yttrium gallium lanthanum oxide glass (Y0.5Ga0.46La0.04O1.5) was studied in an ML model of a learned potential, where its density ρ equals 4.8 g/cm3.
Rb2PbHgO4 (C2, no. 5) was studied in ML-HSE06, where its high-frequency dielectric constant equals 3.5.
SrCaNbInO6 (Fm-3m, no. 225) was studied in ML-r2SCANh, where its E_f equals -2.8 eV atom⁻¹.
Co on Sr's site in SrSiO3 (Pm-3m) (in the growth that favours it most) was studied in ML-r2SCAN with HSE06 band edges (remark: further charges may be stable), where its defect formation energy at mid-gap equals 1.9 eV.
the Mg(0001)–TiN(001) interface was studied in ML-r2SCAN+rVV10 (remark: this method failed a lab check), where its ideal work of separation equals 1.1 J/m².
The (132) surface of Mn(N2H4)(SeO4) (P-1) was studied in ML-r²SCAN, where its surface formation energy equals 0.3 J/m².
Within ML-r2SCAN+rVV10 with HSE06 band edges, magnesium on the lithium site (MgLi) in LiCdAlP2 (I212121, no. 24) (in the growth that favours it most) (remark: further charges may be stable) is found to have a defect formation energy at mid-gap of 0.3 eV.
Within ML-r²SCAN, largely disordered Y3Mo on amorphous HfO2 with 7 O/nm² between them (remark: a learned potential made the glass; this method failed a lab check) is found to have an effective work function of 3.3 eV.
BaSi2O5(100) (Pnma) contacted by Zr5Si3(10-11) (P63/mcm) was studied in ML-r2SCAN+rVV10 with HSE06 band edges (remark: this method failed a lab check), where its electron Schottky barrier equals 0.8 eV.
Within ML-r²SCAN, AuPdIn2 (Cmcm, no. 63) (remark: without LO-TO splitting) is found to have a top zone-centre optical mode of 167 cm⁻¹.
Within ML-HSE06 with spin–orbit coupling, the Si0.59375Ge0.40625/Si0.3125Ge0.6875 interface, pseudomorphic on Si0.5Ge0.5(001) (remark: this method failed a lab check) is found to have a conduction-band offset (second layer minus the first layer) of 0.2 eV.
Within ML-r2SCAN+rVV10 with HSE06 band edges, a selenium self-interstitial (Se(i)) in Ba2Cd3Se5 (I-4m2, no. 119) (remark: further charges may be stable) is found to have a (+/0) thermodynamic transition level above the valence band edge of 0.4 eV.
Within ML-r²SCAN, the (001) surface plane of Ca2Li (P42/mnm, no. 136) is found to have a surface formation energy of 0.5 J/m².
Pm-3m ScPt3(111) on P4/mbm Nb3Si2(111) was studied in ML-r2SCAN+rVV10 (remark: this method failed a lab check), where its ideal work of separation equals 4.3 J/m².
K3As(10-10) (P63/mmc) on a MoTe2(0001) (P63/mmc) substrate, fit 2 was studied in ML-r2SCAN+rVV10 (remark: this method failed a lab check), where its ideal work of separation equals 0.3 J/m².
Be6Nb2FeGe6B14 (P1, no. 1) was studied in ML-r²SCAN, where its room-temperature resistivity equals 32 uOhm cm.